Estimated by a model fitted to DFT

{"compound": "Hf3Si2(111) [P4/mbm]/K2PtCl4(111) [P4/mmm]", "method": "surrogate r²SCAN+rVV10", "remark": "this method failed a lab check: work of separation", "work of interfacial separation [J m-2]": 2.4}
{"compound": "Pm-3m MgPd(110) on R-3m Sb2Te3(0001)", "method": "surrogate r²SCAN+rVV10", "remark": "this method failed a lab check: work of separation", "work of interfacial separation [J m-2]": 1}